Surrogate-model predictions

[ML-predicted r2SCAN+rVV10] rhombohedral PtTe(0001) covered by tetragonal Ti2N(111): work of separation = 2.23 J/m²
[ML-predicted r2SCAN+rVV10] P6/mmm TiB2(10-12) on Pm-3m ErMg(111): work of separation = 3.49 J/m²
[ML-predicted r2SCAN+rVV10] Fm-3m HfC(100) on Pmn21 Te2SO7(010) (remark: this method failed a lab check: work of separation): work of separation = 0.67 J/m²
[ML-predicted r2SCAN+rVV10] P4/nmm HfSiS(001) on R32 Ni3S2(10-11): work of separation = 0.7 J/m²
[ML-predicted r2SCAN+rVV10] Fm-3m Pd(111) on P6/mmm YGa2(0001): work of separation = 4.15 J/m²
[ML-predicted r2SCAN+rVV10] rhombohedral CsICl2(01-12) covered by L10 MnPt(110) (remark: this method failed a lab check: work of separation): work of separation = 1.36 J/m²
[ML-predicted r2SCAN+rVV10] tetragonal Sr2ZnN2(001) covered by NiAs-type RhTe(10-10) (remark: this method failed a lab check: work of separation): work of separation = 0.61 J/m²
[ML-predicted r2SCAN+rVV10] γ-AgI(110) covered by tetragonal Nb5Ge3(110) (remark: this method failed a lab check: work of separation): work of separation = 1.69 J/m²
[ML-predicted r2SCAN+rVV10] cubic TiPtSn(110) covered by cubic CoSi(110) (remark: this method failed a lab check: work of separation): work of separation = 3.52 J/m²
[ML-predicted r2SCAN+rVV10] cubic MgAg(100) covered by rock-salt NdS(100): work of separation = 1.08 J/m²
[ML-predicted r2SCAN+rVV10] cubic BaO(100) covered by monoclinic Ni3Sn4(100) (remark: this method failed a lab check: work of separation): work of separation = 1.51 J/m²
[ML-predicted r2SCAN+rVV10] cubic Ca3BiN(110) covered by cubic Na2Se(110): work of separation = 0.7 J/m²